Calculated results with some random noise added

Formula	Space group	Case	Theory	Result
wurtzite gallium mononitride	-	calcium incorporated on the gallium sublattice adjacent to aluminum incorporated on the gallium sublattice	approximate DFT-HSE06	transition level above valence band (0/-1) 0.51 eV
α-aluminum(III) oxide	-	zirconium incorporated on the aluminum sublattice adjacent to lanthanum incorporated on the aluminum sublattice	approximate DFT-HSE06	transition level above valence band (+3/+2) 0.23 eV
α-calcium difluoride	-	fluorine divacancy	approximate DFT-HSE06	transition level above valence band (+2/+1) 6.62 eV
monoclinic HfO2	P21/c	C on O's site next to Ta on Hf's site	approximate DFT-HSE06	transition level above valence band (-1/-2) 5.74 eV